These calculated values have been blurred a little, so none is exact

Within approximate HSE, La on Al's site next to interstitial H in alpha-Al2O3 in R-3c is found to have a (-/+) transition level above the valence band of 5.71 eV. Within approximate HSE, the (O_i + Mg_Si) complex in 4H-silicon carbide in P63mc is found to have a pairing energy (Fermi energy at the conduction band edge, isolated defects minus complex) of -0.85 eV.